Estimated by a model fitted to DFT

Pb (111) on top of LaGaO3 (120) by ML-r2SCAN+rVV10 (remark: this method failed a lab check: a work of adhesion's change between two substrates) → ideal work of separation 0.65 J/m^2
film of MnGa (001) on Na (100) by ML-r2SCAN+rVV10 → ideal work of separation 1.29 J/m^2
film of HfB2 (0001) on HfRu (100) by ML-r2SCAN+rVV10 → ideal work of separation 5.92 J/m^2
film of Na2HgO2 (001) on hexagonal GaN (10-10) by ML-r2SCAN+rVV10 → ideal work of separation 0.88 J/m^2
P63/mmc Cd(0001) on Fd-3m La2Zr2O7(110) by ML-r2SCAN+rVV10 (remark: this method failed a lab check: work of separation) → ideal work of separation 0.47 J/m^2
Im-3m K(110) on Pnma Pt3Ge2(100) by ML-r2SCAN+rVV10 → ideal work of separation 1.48 J/m^2
Cmcm Y3Ge4(001) on R-3m Ba3Nb2O8(0001) by ML-r2SCAN+rVV10 (remark: this method failed a lab check: work of separation) → ideal work of separation 1.09 J/m^2
P-6m2 MoP(0001) on Fm-3m Cu(100) by ML-r2SCAN+rVV10 → ideal work of separation 3.96 J/m^2
film of ZrSe2 (0001) on hexagonal MoS2 (0001) by ML-r2SCAN+rVV10 → ideal work of separation 0.3 J/m^2
Fd-3m Y2Ti2O7(100) on Fd-3m Gd2Ti2O7(100) by ML-r2SCAN+rVV10 → ideal work of separation 1.71 J/m^2
film of Fe (110) on BaNiO3 (10-10) by ML-r2SCAN+rVV10 (remark: this method failed a lab check: work of separation) → ideal work of separation 0.54 J/m^2
P-43m Cu3NbSe4(100) on R-3m NaInS2(10-14) by ML-r2SCAN+rVV10 → ideal work of separation 0.76 J/m^2
film of trigonal La2O3 (0001) on 4H SiC (0001)A by ML-r2SCAN+rVV10 → ideal work of separation 2.32 J/m^2
film of Tb (10-10) on Li (110) by ML-r2SCAN+rVV10 → ideal work of separation 1.37 J/m^2
Pmmn Cu3Al(021) on Cmcm Y3Ge4(001) by ML-r2SCAN+rVV10 → ideal work of separation 2.16 J/m^2
film of YGe (010) on OsAl2 (001) by ML-r2SCAN+rVV10 (remark: this method failed a lab check: work of separation) → ideal work of separation 2.24 J/m^2
film of Ta2C (10-10) on Sr2Si (100) by ML-r2SCAN+rVV10 (remark: this method failed a lab check: work of separation) → ideal work of separation 2.16 J/m^2
P63/mmc Lu(0001) on Imm2 Cu2SnTe3(010) by ML-r2SCAN+rVV10 → ideal work of separation 2.22 J/m^2
film of Ru5Si3 (010) on Fe (110) by ML-r2SCAN+rVV10 → ideal work of separation 4.31 J/m^2
Fd-3m LaMg2(100) on I-4 ZnAl2Te4(100) by ML-r2SCAN+rVV10 (remark: this method failed a lab check: work of separation) → ideal work of separation 1.57 J/m^2
film of Sb (0001) on LuS (100) by ML-r2SCAN+rVV10 → ideal work of separation 0.9 J/m^2
film of LuIr2 (100) on Ta3N5 (110) by ML-r2SCAN+rVV10 (remark: this method failed a lab check: work of separation) → ideal work of separation 3.04 J/m^2
film of SrGa4 (101) on ZrRu (100) by ML-r2SCAN+rVV10 → ideal work of separation 3.67 J/m^2
film of TiSi (001) on ZrRu (110) by ML-r2SCAN+rVV10 → ideal work of separation 3.44 J/m^2